Output of a DFT surrogate for materials that may not exist:

AlSb(001) contacted by ScIn3
functional: ML-r2SCAN with HSE06 band edges
remark: this method failed a lab check
barrier height ΦBp: 0.89 eV

F-terminated diamond(110) contacted by Y5Ge3
functional: ML-r2SCAN with HSE06 band edges
remark: this method failed a lab check
barrier height ΦBp: 4.58 eV

ZnO(0001) contacted by RuB2
functional: ML-r2SCAN with HSE06 band edges
remark: this method failed a lab check
barrier height ΦBp: 3.03 eV

CdTe(001) contacted by TaPt3
functional: ML-r2SCAN with HSE06 band edges
remark: this method failed a lab check
barrier height ΦBp: 0.70 eV

SiGe(100) contacted by Y5Si3
functional: ML-r2SCAN with HSE06 band edges
remark: this method failed a lab check
barrier height ΦBp: 0.68 eV

GaN(10-10) contacted by Fe3Ge
functional: ML-r2SCAN with HSE06 band edges
remark: this method failed a lab check
barrier height ΦBp: 2.10 eV

α-Ga2O3(0001) contacted by V3Ge
functional: ML-r2SCAN with HSE06 band edges
remark: this method failed a lab check
barrier height ΦBp: 4.41 eV

ZnO(000-1) contacted by Zr2Rh
functional: ML-r2SCAN with HSE06 band edges
remark: this method failed a lab check
barrier height ΦBp: 2.60 eV

VSn2 on ZnO(10-10)
functional: ML-r2SCAN with HSE06 band edges
remark: this method failed a lab check
barrier height ΦBp: 2.57 eV

LaPb3 on CdTe(001)
functional: ML-r2SCAN with HSE06 band edges
remark: this method failed a lab check
barrier height ΦBp: 1.30 eV

AlP(001) contacted by Ta2AlC
functional: ML-r2SCAN with HSE06 band edges
remark: this method failed a lab check
barrier height ΦBp: 1.84 eV

Ge(110) contacted by CuGa2
functional: ML-r2SCAN with HSE06 band edges
remark: this method failed a lab check
barrier height ΦBp: -0.04 eV

Si(111) contacted by Mg2Y, with H segregated at the interface
functional: ML-r2SCAN with HSE06 band edges
remark: this method failed a lab check
barrier height ΦBp: 0.79 eV

ZnO(000-1) contacted by VPt2
functional: ML-r2SCAN with HSE06 band edges
remark: this method failed a lab check
barrier height ΦBp: 2.30 eV

Ga2AsSb(001) contacted by VNi3
functional: ML-r2SCAN with HSE06 band edges
remark: this method failed a lab check
barrier height ΦBp: 0.21 eV

BP(110) contacted by YPt3
functional: ML-r2SCAN with HSE06 band edges
remark: this method failed a lab check
barrier height ΦBp: 0.60 eV